Surrogate-model predictions

Pm-3m FeRh(110) on Pnma PtSi(100) by estimated r²SCAN+rVV10 → ideal work of separation 3.4 J/m2